Surrogate-model predictions

At the ML-estimated DFT-HSE06 level, a complex of substitutional F on the N site and substitutional As on the N site in hexagonal boron nitride shows a binding energy (positive if they attract) (As_N(0) + F_N(-2) → As_N–F_N(-2)) of 1.62 eV.
According to estimated DFT-HSE06, a complex of a Cr interstitial defect and a substitutional Ag dopant in c-elemental silicon has a binding energy (positive if they attract) (between neutral defects) of 1.76 eV.
According to ML-estimated DFT-HSE06, a complex of a Co interstitial defect and substitutional Si on the Zr site in m-zirconium(IV) oxide (remark: shallow levels aren't counted) has a transition level above valence band (+3/+2) of 1.4 eV.
According to estimated DFT-HSE06, a complex of a H interstitial defect and substitutional Se on the S site in 2H-tungsten(IV) sulfide (space group P63/mmc, #194) (remark: shallow levels aren't counted) has a transition level above valence band (+1/-1) of 1.13 eV.
According to ML-predicted DFT-HSE06, Re on Al's site next to interstitial H in alpha-Al2O3 (space group R-3c) (remark: shallow levels aren't counted) has a transition level above valence band (+1/0) of 4.66 eV.
At the estimated DFT-HSE06 level, a complex of a C interstitial defect and substitutional In on the Al site in wurtzite aluminium nitride (space group P63mc, #186) (remark: shallow levels aren't counted) shows a transition level below conduction band (-1/-2) of 1.73 eV.
At the estimated DFT-HSE06 level, interstitial Lu diffusion in YF3 (yttrium(III) fluoride) (space group Pnma, #62) (orthorhombic, +3 charge state) shows a migration barrier of 2 eV.
At the surrogate DFT-HSE06 level, a complex of a vacant W site and substitutional Sc on the W site in 2H-tungsten(IV) selenide shows a binding energy (positive if they attract) (Sc_W(-1) + v_W(0) → Sc_W–v_W(-1)) of 1.26 eV.
At the surrogate DFT-r2SCAN level, interstitial H diffusion in In2O3 (diindium trioxide) (space group Ia-3, #206) (bixbyite, -1 charge state) shows a migration barrier of 1.45 eV.
According to surrogate DFT-HSE06, a complex of a Cr interstitial defect and a substitutional Mg dopant in C (carbon) (space group Fd-3m, #227) (remark: shallow levels aren't counted) has a transition level below conduction band (+2/+1) of 4.54 eV.
At the ML-DFT-HSE06 level, a complex of a Cr interstitial defect and substitutional Al on the Mg site in MgO (magnesium monoxide) (space group Fm-3m, #225) shows a binding energy (positive if they attract) (Al_Mg(+1) + Cr_i(0) + e⁻ → Al_Mg–Cr_i(0)) of 0.62 eV.
At the ML-DFT-HSE06 level, Be on Hf's site next to interstitial Cr in HfZrO4 (space group Pc) (an ordered alloy) (remark: shallow levels aren't counted) shows a transition level above valence band (+1/0) of 2.84 eV.
At the surrogate DFT-HSE06 level, a complex of substitutional F on the O site and substitutional Ca on the Sn site in tetragonal rutile tin(IV) oxide (remark: shallow levels aren't counted) shows a transition level above valence band (0/-1) of 0.91 eV.
At the surrogate DFT-r2SCAN level, Br migration by the vacancy mechanism in GeO2 (space group P3121) (α-quartz, on O's site, paired with a vacancy of O, charge +1) shows a migration barrier of 3.36 eV.
According to ML-DFT-HSE06, K on La's site next to W on La's site in rhombohedral LaAlO3 (space group R-3c) has a binding energy (positive if they attract) (K_La(-2) + W_La(-1) → K_La–W_La(-3)) of -0.05 eV.
At the ML-DFT-HSE06 level, a complex of a vanadium interstitial defect and a Si antisite on the N site in beta-trisilicon tetranitride shows a binding energy (positive if they attract) (between neutral defects) of 3.08 eV.
At the surrogate DFT-HSE06 level, a complex of substitutional P on the Zn site and substitutional N on the O site in InGaZnO4 (indium gallium zinc oxide) (space group P2/m, #10) (ordered alloy structure) shows a binding energy (positive if they attract) (between neutral defects) of 1.81 eV.
At the estimated DFT-HSE06 level, a complex of substitutional Cu on the Hf site and substitutional As on the O site in baddeleyite-type hafnium(IV) oxide shows a binding energy (positive if they attract) (As_O(+7) + Cu_Hf(-1) → As_O–Cu_Hf(+6)) of 4.04 eV.
According to ML-estimated DFT-HSE06, a complex of substitutional Zr on the La site and substitutional Be on the La site in hexagonal lanthanum sesquioxide has a binding energy (positive if they attract) (Be_La(+2) + Zr_La(+1) → Be_La–Zr_La(+3)) of 0.28 eV.
According to surrogate DFT-HSE06, a complex of substitutional W on the Y site and substitutional Nb on the Y site in cubic yttrium sesquioxide (space group Ia-3, #206) has a binding energy (positive if they attract) (Nb_Y(0) + W_Y(-2) → Nb_Y–W_Y(-2)) of 0.86 eV.
According to ML-DFT-r2SCAN, interstitial Sn diffusion in LiTaO3 (lithium metatantalate) (space group R3c, #161) (rhombohedral, neutral) has a migration barrier of 0.96 eV.
According to ML-predicted DFT-HSE06, a complex of substitutional Hf on the Ga site and substitutional C on the N site in hexagonal gallium mononitride (remark: shallow levels aren't counted) has a transition level above valence band (+1/0) of 0.32 eV.
According to ML-predicted DFT-HSE06, a complex of substitutional Ti on the C site and a C antisite on the Si site in 4H-carborundum has a binding energy (positive if they attract) (Fermi level at the conduction band's bottom) of 2.11 eV.
At the ML-predicted DFT-HSE06 level, Bi on Ge's site next to interstitial Cr in diamond-cubic Ge (space group Fd-3m) shows a binding energy (positive if they attract) (Bi_Ge(+1) + Cr_i(0) + e⁻ → Bi_Ge–Cr_i(0)) of 0.21 eV.